Machine-learning estimates, not calculations

When Ge on Si's site next to interstitial H in 4H-SiC in P63mc is calculated with ML-estimated hybrid DFT (HSE06), the binding energy (positive if they attract) (between neutral defects) is 0.01 eV.